Machine-learning estimates.

ML-DFT-r2SCAN predicts that hexagonal Mn$_{3}$Au$_{2}$ (No. 186) has a F$_{vib}$ including zero-point energy at 50 K of 24 meV atom⁻¹. ML-DFT-r2SCAN gives Na2Li2Al2S6 (C2/m) a V/N of 20 A^3/atom. ML-r²SCAN+rVV10 gives orthorhombic BaSrMnO$_{3}$ (No. 64) an estimated change in band gap per unit volumetric strain of 1.4 eV. ML-DFT-r2SCAN gives AgCd2BiS4 (I-42m) a width of the largest phonon bandgap of 42 cm⁻¹.